Output of a DFT surrogate for materials that may not exist:

Task: estimate the ML-r2SCAN+U result for RbZnCrF6 [P312].
Answer: estimated energy gap 4.12 eV

Q: What does ML-r2SCAN+rVV10 give for amorphous Si87W13 oxynitride with 58% N (remark: a learned potential made the glass)?
A: The energy of formation ΔE_f is -1.69 eV atom⁻¹.

Task: estimate the ML-r2SCAN+U result for Al3MoO6 [Ia-3, #206] (at a temperature of 300 K).
Answer: isotopically pure κ_ph 19.2 W m-1 K-1

Task: estimate the ML-r²SCAN result for LaMn4Al9H2Au [P-6m2].
Answer: modulus of rigidity 65 GPa

Q: What does ML-r²SCAN give for RuPO4 [Cmcm]?
A: The E_form is -1.77 eV atom⁻¹.

Task: estimate the ML-r2SCAN+rVV10 on a learned potential's paths result for interstitial B diffusion in KBe2B3O7 [C2/c, #15] (ion charge: 2, path: the easiest).
Answer: E_mig 0.89 eV

Q: What does ML-r2SCAN+rVV10 give for K(110) on Mg-ended KMgF3(001) (cubic perovskite structure) (remark: this method failed a lab check)?
A: The ideal work of separation (W_sep) is 0.34 J/m^2.

Q: What does ML-r2SCAN+rVV10 give for the NbC(100)/monolayer MoSi2N4 contact?
A: The unrelaxed work of adhesion is 0.46 J/m^2.

Task: estimate the ML-r²SCAN result for Bi3O4Br [C2/c, #15].
Answer: m_h* 3.3 mₑ

Task: estimate the ML-r²SCAN result for the (001) surface of Pb2MnGeO6 [P21/c].
Answer: r2SCAN-calculated sulfur adsorption energy ΔE_S 0.28 eV

Task: estimate the ML-r2SCAN+rVV10 result for La2Sr2Te5 [P4_2/nmc, #137].
Answer: E_form -1.87 eV atom⁻¹

Q: What does ML-r2SCAN+rVV10 give for glassy Ga16Si6As11Se67 (at.%) (remark: a learned potential made the glass)?
A: The energy of formation ΔE_f is -0.30 eV atom⁻¹.